# Approximate values from a learned model for possibly hypothetical materials

ML-r2SCAN+rVV10 run on P63/mmc Cr2AlC(10-10) on Pm-3m K3AuO(100) (remark: this method failed a lab check) finished: work of separation per unit area = 1.08 J/m2
ML-HSE06, on the structure from r2SCAN run on hexagonal ScLaO3 in P63/mmc finished: ion-clamped dielectric constant from the HSE06 hybrid functional = 4.08
ML-r2SCAN+rVV10 with HSE06 band edges run on Pm-3m AuZn(110) on Fm-3m CaS(100), fit 2 (remark: this method failed a lab check) finished: barrier height ΦBn = 1.26 eV
ML-DD-RSH-CAM run on BeTe in F-43m, F on Te's site (remark: further charges may be stable) finished: charge-state transition level (0/-) referenced to the VBM = 2.18 eV
ML-r²SCAN run on trigonal Mg7HgZn4O12 in P3 finished: E_f = -2.24 eV/atom
an ML model of a dielectric-dependent hybrid + SOC run on β-AlGaO3/β-Al0.75In0.5Ga0.75O3 on β-Al1.25In0.5Ga0.25O3(−201) (remark: this method failed a lab check) finished: CBO (second layer − the first layer) = -0.54 eV
ML-r²SCAN run on tetragonal CaAu6Zn in P4/mmm finished: plasma frequency ωp = 5.72 eV
ML-r²SCAN run on tetragonal K2Zn2PdO4(101) slab in P42/m finished: ionization potential = 3.35 eV
ML-GGA-PBEsol run on MnMgNi6 in P4/mmm finished: electrical resistivity at 300 K = 6.4 micro-ohm cm
ML-r²SCAN run on monoclinic BaAgB3S6 in Cc finished: clamped-ion dielectric permittivity ε(∞) = 4.47
ML-r²SCAN run on Mn3Ni12Si in P4/mmm finished: plasma frequency ωp = 4.50 eV
ML-HSE run on amorphous Y59Ga41 oxynitride with 20% N (remark: a learned potential made the glass) finished: estimated band gap Eg including band-tail states = 3.70 eV
ML-r²SCAN run on tetragonal Ca2Pt4GeAs3 in P-4m2 finished: E_f = -0.78 eV/atom
ML-r²SCAN run on monoclinic BaRuGe2 in P21/m finished: E_f = -0.50 eV/atom
ML-r²SCAN run on cubic Nb6Cu7Al16 in Fm-3m, neutral V_Nb defect, Nb-rich finished: defect formation energy = 2.12 eV
ML-HSE run on MgHgTe2 in Pmn21, Ga on Mg's site (remark: further charges may be stable) finished: charge-state transition level (0/-) referenced to the VBM = 1.36 eV
ML-r²SCAN run on triclinic AgTiO3 in P-1 finished: estimated band gap = 0.41 eV
ML-r2SCAN+rVV10 run on indium nitride (11-20) [P63mc] on strontium pyroniobate (010) [Cmc21] (remark: this method failed a lab check) finished: work of separation per unit area = 0.82 J/m2
ML-r2SCAN+rVV10 run on interface between molybdenum (110) and silicon carbide (110) (zinc blende structure) (remark: this method failed a lab check) finished: interface separation energy = 4.13 J/m2
ML-r2SCAN+rVV10 run on amorphous W52Ba48 oxide (remark: a learned potential made the glass) finished: energy of formation from the elements = -2.77 eV/atom
ML-r2SCAN+rVV10 run on Sr2Cu3Cd5 in Cmc21 finished: E_f = -0.15 eV/atom
ML-r2SCAN+rVV10 run on rhombohedral As in R-3m, Cu in dilute solid solution finished: heat of solution with respect to the pure elemental solute = 0.91 eV
ML-r²SCAN run on LaAuSn in P63/mmc, (10-13) surface finished: E_surf = 0.93 J/m2
an ML model of the study of adsorption in HSE06 (starting from r2SCAN's structures) run on cubic CeB12(111) slab in Fm-3m finished: HSE06 adsorption energy of H = -1.16 eV